Rough figures, taken from calculations and perturbed at random

| crystal | system | method | remark | binding energy (positive if they attract) (Fermi level at the host's own trapped hole's level) [eV] |
|---|---|---|---|---|
| monoclinic gallia | pair made of substitutional indium on the gallium site and substitutional lithium on the gallium site | approximate HSE06 | the host may rearrange around In_Ga–Li_Ga(+2) | 0.65 |